The following values are all machine-learning estimates of the named functional's results, rather than calculations or measurements. Some random noise has been added.

Checked the ML-predicted HSE06 binding energy (positive if they attract) (between neutral defects) for the complex formed by a substitutional gallium impurity and a substitutional platinum impurity (Ga<sub>Ge</sub>–Pt<sub>Ge</sub>) in diamond-cubic germanium (Fd-3m) and got 0.4 eV.
If ML-predicted HSE06 is used for a cluster of one Sb and one Si substituted next to a vacancy in Ge, the resulting total binding energy (fully separated minus clustered, neutral charge states throughout) is 1.4 eV.
The value we adopt for the ML-predicted HSE06 binding energy (positive if they attract) (between neutral defects) of the (Ruᵢ + Be_Ge) complex in zinc-blende Si₀.₅Ge₀.₅ (ordered alloy) is about 2.1 eV.
Going by ML-predicted HSE06, the incremental binding energy (separate cluster and interstitial minus the combined complex, all neutral) for the Zr interstitial bound to a vacant site bordered by three Se in substitutional positions in diamond-cubic Ge (Fd-3m) should be 2.4 eV.
For the incremental binding energy (separate cluster and interstitial minus the combined complex, all neutral) for the W_i defect added to the vacancy-dopant cluster Sn2V in diamond-cubic Ge (Fd-3m), the ML-predicted HSE06 value is 2.78 eV.
For reference, the ML-predicted HSE06 E<sub>b</sub> (neutral pair from neutral constituents, energy released on pairing) for P on Ge's site next to interstitial Ta in diamond-cubic Ge (Fd-3m) is about 0.7 eV.
In the ML-predicted HSE06 description of a vacancy of Si next to interstitial Co in zinc-blende SiGe (F-43m, an ordered alloy), the binding energy E_b for neutral pair from neutral constituents (positive if bound) is 3.09 eV.
The incremental interstitial binding energy obtained with ML-predicted HSE06 for an extra Na atom between lattice sites bound to the vacancy-dopant cluster Ga3V in Ge (remark: all defects neutral) is about 1.8 eV.
For the (Ru_Ge + La_Si) complex in zinc-blende Si0.5Ge0.5 (compositionally ordered alloy), the ML-predicted HSE06 binding energy (positive if they attract) (between neutral defects) is 1.8 eV.
The predicted complex binding energy (positive if bound) for neutral defects for the C_i-N_i associate in Ge, using ML-predicted HSE06, is about 2.03 eV.
Within ML-predicted HSE06, the binding energy (positive if they attract) (between neutral defects) for an iron–silver defect pair (Fe(Ge)–Agᵢ) in zinc-blende Si₀.₅Ge₀.₅ (F-43m, #216, alloy with ordered site occupancy) comes to 1.79 eV.
